Compound, Space group, Method, Hole mass [mₑ]
FeTi₈O₈F₂₀, Pm, ML-r2SCAN+U, 6.9
CuNa₂P₄O₁₂, C2/c, ML-r2SCAN, 15.9
CrLi₂Sr₂SbSe₆, P2₁/m, ML-r2SCAN, 0.93
NpBaTl₂S₄, P2/m, ML-r2SCAN+rVV10, 0.73
AmScBa₂O₆, Pbam, ML-r2SCAN, 6.7
Rb9Ag2Ge12Ir, Pbcn, ML-r2SCAN, 1.96
Ge₂SiF₈, C2/m, ML-r2SCAN+rVV10, 3.19
BiSr₂BaNa₃Sb₂, Amm2, ML-r2SCAN+rVV10, 0.45
W₃Rb₂K₄O₁₂, Fmmm, ML-r2SCAN, 7.3
In₂Cd₂Ca₃I₂Br₈, C2/m, ML-r2SCAN+rVV10, 1.35
UBa₂Na₂O₂Te₄, P-1, ML-r2SCAN, 1.58
ZnKSb, P6₃/mmc, ML-r2SCAN+rVV10, 0.314
Y5O4(TeO3)2I3, C2/m, ML-r2SCAN, 1.56
Ca₂SiMoP₂O₁₂, P2₁, ML-r2SCAN, 9.0
NaGaSiO4, P-1, ML-r2SCAN, 7.5
TcFrF₈, P4/nmm, ML-r2SCAN, 20.3